Values estimated by a neural network for real and hypothetical materials.

We ran ML-r²SCAN+rVV10 on Br5 I1 Rb6 (space group C2/m) and found that its mean electron effective mass is 0.37 electron masses.

When Sn replacing In in As1 In1 Se1 Zn1 (space group R3m) is calculated with an ML model of the study of a defect (r²SCAN+rVV10, against HSE06's band edges) (remark: further charges may be stable), the defect's formation energy in mid-gap, under the growth that favours it is -0.05 eV.

We ran ML-HSE06 on aluminum niobium oxide (AlNbO$_4$) (space group P2/c) and found that its electronic permittivity is 4.38.

We ran ML-r2SCAN on titanium rhenium carbide (TiRe$_2$C$_2$) (space group C2/c) and found that its resistivity at 300 K is 60 μΩ cm.

We ran an ML model of a dielectric-dependent hybrid + SOC on the Ba$_{0.5}$Sr$_{0.5}$Zr$_{0.25}$Ge$_{0.75}$O$_3$/LaScO$_3$ heterojunction on a (001) Ba$_{0.5}$Sr$_{0.5}$TiO$_3$ substrate (remark: this method failed a lab check) and found that its electron barrier from the first layer into the second is 2.18 eV.

We ran an ML model of a dielectric-dependent hybrid + SOC on the β-Ga$_2$O$_3$/β-(Al$_{0.75}$Ga$_{0.25}$)$_2$O$_3$ heterojunction on a ($\bar{2}$01) β-Ga$_2$O$_3$ substrate (remark: this method failed a lab check) and found that its electron barrier from the first layer into the second is 1.21 eV.

When RbPHS3 (space group P-1) is calculated with ML-r2SCAN, the hole mass is 2.16 m_e.

We ran ML-r2SCAN on a (10$\bar{1}$0)-oriented intermetallic LiMgSn surface (space group P6$_3$/mmc) and found that its surface energy is 0.57 J/m².

When ordered CdTe$_{0.8}$S$_{0.2}$ (space group P3m1) is calculated with ML-GW (G₀W₀@r²SCAN), the estimated band gap is 1.23 eV.

When hexagonal GaS(0001) on hexagonal CdS(10$\bar{1}$0) is calculated with ML-r²SCAN+rVV10 with HSE06 band edges, the valence offset (film less substrate) is 0.31 eV.

We ran ML-HSE06 on N replacing O in barium strontium oxide (Ba$_3$Sr$_4$O$_7$) (space group Immm) (remark: further charges may be stable) and found that its transition level above valence band (+1/0) is 0.95 eV.

When amorphous La93Ga7 oxide is calculated with ML-r²SCAN+rVV10 (remark: a learned potential made the glass), the Young's modulus is 77 GPa.

We ran ML-r2SCAN on PdGa (space group Pm-3m) and found that its mean linear thermal expansion at 300 K is 17.9 ppm/K.

When BaCoGe2O6 (space group P42/mnm) is calculated with ML-r²SCAN+U, the shear modulus is 38.8 GPa.

We ran ML-r2SCAN on amorphous arsenic-selenium-sulfur (11 at.% As, 61 at.% Se and 28 at.% S) (remark: a learned potential made the glass) and found that its static dielectric constant is 7.41.

When GeTiO4 (space group P21/c) (at 300 K) is calculated with ML-r²SCAN+U, the isotopically pure lattice thermal conductivity is 8.2 W/(m K).

When amorphous Si68Fe22B10 is calculated with ML-r2SCAN (remark: a learned potential made the glass), the formation energy is 0.13 eV/atom.

When a (001)-oriented Ag1 As7 Bi1 Cu23 S32 surface (space group Cm) (from the bulk band edges) is calculated with ML-HSE06, the ionization potential is 5.38 eV.

When a (001)-oriented Be1 Ge1 P2 surface (space group I$\bar{4}$2d) is calculated with ML-r²SCAN+rVV10, the surface energy is 1.39 J/m².

We ran ML-HSE06 + SOC on the AlSb/In$_{0.5625}$Ga$_{0.4375}$As$_{0.625}$Sb$_{0.375}$ heterojunction on a (110) InAs substrate (remark: this method failed a lab check) and found that its hole barrier from the first layer into the second is -0.08 eV.

When the (0001) surface of Sr3Ti2Nb2Se2O8 (space group R32) is calculated with ML-r²SCAN+rVV10, the surface energy is 1.14 J/m².

We ran ML-r2SCAN on a (010)-oriented Nb1 O5 Sb1 surface (space group Cc) and found that its ionization potential is 7.72 eV.

We ran ML-HSE06, on the structure from r²SCAN+U on Li3Mg3Co4B9O22 (space group Cc) and found that its electronic permittivity is 2.88.

When a (010)-oriented B4 Br2 Cl4 Eu1 H14 surface (space group P2$_1$/c) (from the bulk band edges) is calculated with ML-HSE06, the ionization potential is 5.40 eV.

We ran ML-r2SCAN on the (20-1) surface of Ca3TeO6 (space group P21/c) (from the bulk band edges) and found that its ionization potential is 4.93 eV.

We ran ML-r2SCAN on a (121)-oriented intermetallic HfZr$_4$LaPt$_4$ surface (space group P4/m) and found that its work function is 3.65 eV.

When a stack of two MnCoTe$_4$ monolayers is calculated with ML-r²SCAN+rVV10 (remark: this method failed a lab check), the work of separation is 0.512 J/m².

We ran ML-r2SCAN on a (101)-oriented I4 In1 Ti4 surface (space group I4/mmm) and found that its work function is 3.70 eV.

We ran ML-r2SCAN on a (101)-oriented Cd2 O1 Te1 surface (space group I$\bar{4}$2d) (from the bulk band edges) and found that its ionization potential is 5.40 eV.

When lanthanum calcium germanide (LaCaGe$_2$) (space group Cmcm) is calculated with ML-r2SCAN, the plasma frequency is 2.46 eV.

When PdSn$_4$ on top of AlGaN$_2$(000$\bar{1}$) is calculated with ML-r²SCAN with HSE06 band edges (remark: this method failed a lab check), the electron barrier is 2.24 eV.

We ran ML-r2SCAN on the interchange of one W atom and one Se atom in Cr1 S2 Se4 W2 (space group R3m) (charge: 0) and found that its energy to exchange two nearby atoms is 7.80 eV.